## ScSb₃Te₆(001) slab in #12
ML-r2SCAN+rVV10 results
ionization potential (IP): 5.29 eV